compound & space group & theory & electron–LO-phonon coupling constant αe \\
\hline
cubic calcium arsenide & Ia-3, cubic & ML-r2SCAN meta-GGA & 1.0 \\
orthorhombic Sr2TiTe4 & Pnma, orthorhombic & ML-r2SCAN+rVV10 and r2SCAN & 2.2 \\
Sr3Ga3NbSi2O14 & P21/c & ML-r2SCAN meta-GGA & 6 \\
Ca8Cd7B4Se21 & P-1 & ML-r2SCAN meta-GGA & 1.4 \\
hexagonal Rb5KBi2 & P-6m2, hexagonal & ML-r2SCAN+rVV10 and r2SCAN & 0.7 \\
trigonal LiTbSnBiP3 & P3, trigonal & ML-r2SCAN+rVV10 and r2SCAN & 0.4 \\
orthorhombic BaYCuSeS2 & Cmcm, orthorhombic & ML-r2SCAN meta-GGA & 1.8 \\
orthorhombic BaSrPbF8 & F222, orthorhombic & ML-r2SCAN meta-GGA & 6 \\
Y2CaF8 & C2/m & ML-r2SCAN meta-GGA & 5 \\
rhombohedral Cs4BaCl6 & R-3c, rhombohedral & ML-r2SCAN+rVV10 and r2SCAN & 4 \\
monoclinic Ag2CdGeTe2S2 & C2, monoclinic & ML-r2SCAN+rVV10 and r2SCAN & 0.23 \\
Ba3Ca2Ge10O25 & Pbam & ML-r2SCAN meta-GGA & 2.0 \\
Ca3InN3 & P63/m & ML-r2SCAN meta-GGA & 0.7 \\
orthorhombic Pb3STi2O9 & Pmm2, orthorhombic & ML-r2SCAN meta-GGA & 4 \\
CsSnS3 & P-1 & ML-r2SCAN+rVV10 and r2SCAN & 2.3 \\
orthorhombic K3SbTe4 & P222_1, orthorhombic & ML-r2SCAN+rVV10 and r2SCAN & 1.4 \\
orthorhombic Tb4Ta3SbO16 & Fdd2, orthorhombic & ML-r2SCAN meta-GGA & 3.5 \\
Ca5Mn2O8 & I4/mmm & ML-r2SCAN meta-GGA & 3.2 \\
rhombohedral lanthanum scandate & R3c, rhombohedral & ML-r2SCAN meta-GGA & 4 \\
triclinic KGe2N3 & P1, triclinic & ML-r2SCAN meta-GGA & 1.1 \\
tetragonal FeGeNbO6 & P4_2nm, tetragonal & ML-r2SCAN meta-GGA & 3.6 \\
monoclinic Nb3TlTeBr9 & C2/m, monoclinic & ML-r2SCAN+rVV10 and r2SCAN & 2.7 \\
hexagonal Ba3AlN3 & P6_3/m, hexagonal & ML-r2SCAN meta-GGA & 1.2 \\
triclinic NaSi2Ge3N7 & P1, triclinic & ML-r2SCAN meta-GGA & 1.1 \\
trigonal Ca3Ga3SbGe2O14 & P321, trigonal & ML-r2SCAN meta-GGA & 3.1 \\
Sr3(AsO4)2 & R-3m & ML-r2SCAN meta-GGA & 3.3 \\
Ti3PbO8 & P2 & ML-r2SCAN meta-GGA & 2.0 \\
orthorhombic BaZnMgAs2 & Cmc2_1, orthorhombic & ML-r2SCAN+rVV10 and r2SCAN & 0.7 \\
tetragonal AgZn2InSe4 & I-42m, tetragonal & ML-r2SCAN meta-GGA & 0.28 \\
cubic ScAsSe & P2_13, cubic & ML-r2SCAN meta-GGA & 0.5 \\
monoclinic Ba3PbSe6SO18 & P2, monoclinic & ML-r2SCAN meta-GGA & 8 \\
cubic Pb4P6N12S & I-43m, cubic & ML-r2SCAN meta-GGA & 2.1 \\